Approximate values: calculated results with some random noise added.

With exchange and correlation described by approximate r2SCAN meta-GGA, the migration energy (Em) for three-dimensional transport for diffusion of the Fe_Y-V_Y complex in cubic Y2O3 (yttrium(III) oxide) (Ia-3, bixbyite, -3 charge state, unpaired electrons: 5) is 2.79 eV.
As for Br diffusing interstitially in trigonal GeO2 (germanium oxide) (P3_121, α-quartz, -1 charge state), the ΔEm ([0 0 1] direction) with approximate HSE06 hybrid DFT comes out at about 0.45 eV.
Next is Bi migration by the vacancy mechanism in SiC (P63mc, 4H, on Si's site, paired with a vacancy of Si, charge -2, unpaired electrons: 1), where approximate r2SCAN meta-GGA puts the energy of the highest-lying transition state in which the impurity atom moves at about 1.8 eV.
[approximate r2SCAN+rVV10] The interface separation energy for NbO(100) deposited on Cu3Al(021) is about 3.44 J/m^2.
Entry for the P_S-F_S associate in 2H-molybdenum(IV) sulfide (P6_3/mmc) (remark: F_S–P_S(-2) has its parts in two layers; at or just beyond a band edge in HSE06): approximate r2SCAN meta-GGA E(−1/−2) - E_VBM = 1.51 eV.
This section concerns N on O's site next to Sn on Ga's site in InGaZnO4 (P2/m, an ordered alloy) (remark: the host may rearrange around N_O–Sn_Ga(+3)), whose E(+3/+1) - E_VBM in approximate r2SCAN meta-GGA is -0.68 eV.
The approximate HSE06 hybrid DFT functional places the binding energy of the complex (neutral defects, positive means attraction) for the F_i-V_Ge associate in zinc-blende Si0.5Ge0.5 (an ordered alloy) (remark: v_Ge–F_i(0) can rearrange into a lower defect; v_Ge–F_i can rearrange into a lower defect; v_Ge(0) can rearrange into a lower defect; F_i can rearrange into a lower defect) at 3.36 eV.
According to approximate r2SCAN meta-GGA, the segregation energy at the most favorable site for tantalum containing dissolved indium at 450 kelvin equals -0.21 eV.
The conduction band offset Ec(Xe) − Ec(BeO) for Xe(110)/BeO(11-20), according to approximate r2SCAN+rVV10 with HSE06 band edges, is about -2.62 eV.
If you need the E(−2/−3) - E_VBM for the V_O-W_Hf associate in monoclinic hafnium dioxide (remark: some electrons of W_Hf–v_O(-3) may be the host's own), approximate PBE0 gives 5.5 eV.
With the approximate HSE06 hybrid DFT functional, the binding energy of the complex (neutral defects, positive means attraction) for the Ti_Hf-Ba_Hf associate in monoclinic hafnium dioxide (P2_1/c) (remark: the host may rearrange around Ba_Hf–Ti_Hf(0); the host may rearrange around Ba_Hf(0)) works out to about 1.28 eV.
We consider Sb for Si in the film (site 1, with 2 Ti and 2 Si as neighbours) at a contact of amorphous Ti0.50Si0.50 on Si, sample 12, for which the approximate r2SCAN (VASP, relaxed, spin orbit: False) ΔΦBn is -0.08 eV.
For a system consisting of interfacial N-site As in the In0.25Ga0.75N/GaN(0001) heterostructure (2.85×10¹⁴ per cm²), the approximate HSE06 hybrid DFT segregation energy from bulk GaN is -0.5 eV.
What does approximate r2SCAN meta-GGA give for the interface segregation energy E_seg with respect to bulk Si of Bi in place of Ge or Si at the interface of Si0.75Ge0.25 on Si(001) (1.69×10¹⁴ per cm²) (remark: the alloy is an ordered stand-in)? about -0.1 eV.
Note on Sn for Si in plane 4 (site 2, with 4 Si as neighbours) at a contact of amorphous Ti0.33(Si,Ge)0.67 on Si0.5Ge0.5, sample 3: E_seg (bulk → site) with approximate r2SCAN (VASP, relaxed, force limit: 0.01, spin orbit: False) is 0.28 eV.
The short answer is that the approximate HSE06 hybrid DFT migration energy (Em) for three-dimensional transport for Cl diffusing interstitially in cubic ZnTe (zinc telluride) (F-43m, zinc-blende, -1 charge state) is 0.6 eV.
With exchange and correlation described by approximate HSE06 hybrid DFT, the metastable E_CBM - E(0/−1) for the Y_Hf-Sc_Hf associate in monoclinic ordered Hf0.5Zr0.5O2 (Pc, an ordered alloy) is 4.44 eV.
If approximate r2SCAN meta-GGA is used for S on N's site next to Zn on Al's site in wurtzite AlN (P63mc), the resulting E(d = 3.64 Å) − E(nearest pair) for q = 0 (lowest found) is 0.5 eV.
